Sc₂Ge₃Ir₄S in P4/mmm by ML-DFT (r2SCAN) → α_V/3 at room temperature 9.9 ppm/°C
a-ZrO₂ with a crystalline MoVN₂ overlayer, interfacial oxygen 4.5 nm⁻² by ML-DFT (r2SCAN) (remark: a learned potential made the glass) → unrelaxed interfacial separation energy per unit area 3.80 J m-2
BaYAg₃PCl₂F₁₁ in P3̄m1 by ML-DFT (r2SCAN) → electron effective mass m* 0.63 m0
amorphous Se₅Si₁₆Te₇₉ by ML-hybrid DFT (HSE06) (remark: a learned potential made the glass) → predicted band gap E_g excluding band-tail states 1.44 eV
Mg₃Zn₉Te₄Se₈ in Imm2 by ML-DFT (r2SCAN) (remark: without LO-TO splitting) → top zone-centre optical mode 296 cm-1
Rh(001) in contact with corundum-type In₂O₃(011̄2) by ML-r2SCAN+rVV10 with HSE06 band edges → n-type Schottky barrier 0.03 eV
Ag-Ga-Sn compound AgGa₂Sn in C2/c by ML-DFT (r2SCAN) → bare plasma frequency ω_pl 6.90 eV
Ge(100) [Fd3̄m] with a SrZrO₃(001) [Pnma] overlayer by ML-r2SCAN+rVV10 with HSE06 band edges → VBM of SrZrO₃ relative to Ge -4.18 eV
Mn dissolved in Cu at 700 K by ML-DFT (r2SCAN) → grain-boundary segregation free energy ΔG_seg -0.23 eV
TiNb₂ON₄ in Cmcm, (001) surface plane by ML-DFT (r2SCAN) → ionization potential (IP) 5.67 eV
amorphous Hf77F15Zr8 oxide by ML-r2SCAN+rVV10 (remark: a learned potential made the glass) → formation energy E_f -3.72 eV atom⁻¹
NaLi₃SiS₄ in I4₁/a, point defect v_Li by ML-r2SCAN with HSE06 band edges (remark: further charges may be stable) → (0/-1) defect level above the top of the valence band 1.03 eV
Y6GeCo5 in C2/m by ML-DFT (r2SCAN) → K_0 69 GPa
a-ZrO₂ with a crystalline Ti₃ZrN₄ overlayer, interfacial oxygen 2 nm⁻² by ML-DFT (r2SCAN) (remark: a learned potential made the glass) → unrelaxed interfacial separation energy per unit area 3.68 J m-2
amorphous Pb₀.₅₃Hf₀.₂₃La₀.₁₇Mg₀.₀₇O₁.₃₁₅ by ML-r2SCAN+rVV10 (remark: a learned potential made the glass) → density 7.98 g/cm3
MoS₂(0001) [R3m] with a PbTe(100) [Fm3̄m] overlayer by ML-r2SCAN+rVV10 with HSE06 band edges → VBM of PbTe relative to MoS₂ 0.78 eV
SnPb₂O₆ (tin lead oxide) in C2/c, point defect Cuᵢ by an ML model of the study of a defect (r2SCAN, against HSE06's band edges) (remark: further charges may be stable) → E_f(defect) at E_F = (E_V + E_C)/2 for the most favorable chemical potentials -0.38 eV
amorphous B72Sc16Ti12 oxynitride with 38% N by ML-DFT (r2SCAN) (remark: a learned potential made the glass) → DC dielectric constant 8.8
Ba(SCN)₂ in C2/c, point defect v_N by ML-hybrid DFT (HSE06) (remark: further charges may be stable) → (+1/0) defect level above the top of the valence band 2.17 eV
V₂SiO₆ in Cm, (021) surface plane by ML-r2SCAN+U → ionization potential (IP) 6.28 eV
Ta dissolved in Ni at 550 K by ML-DFT (r2SCAN) → grain-boundary segregation free energy ΔG_seg -0.51 eV
Mg2Ag6Ir3Pd3Au2 in P-3m1 by ML-DFT (r2SCAN) → shear modulus 48.3 GPa
TiCoSb(100) [F4̄3m] with a KMgF₃(100) [Pm3̄m] overlayer, coincidence cell 2 by ML-r2SCAN+rVV10 with HSE06 band edges → VBM of KMgF₃ relative to TiCoSb -5.54 eV
CaF₂(111) [Fm3̄m] covered by ThTe(100) [Pm3̄m] by ML-r2SCAN+rVV10 with HSE06 band edges (remark: this method failed a lab check) → n-type Schottky barrier 1.66 eV